ML estimates for real and hypothetical materials (not calculations).

[ML-DFT-r2SCAN] amorphous GeO2/TeO2-doped HfO2 (9 mol% GeO2 and 5 mol% TeO2) (remark: a learned potential made the glass): static dielectric constant = 18
[ML-DFT-r2SCAN] amorphous MgInGeAs (atomic ratio Mg:In:Ge:As = 64:18:12:6) (remark: a learned potential made the glass): static dielectric constant = 16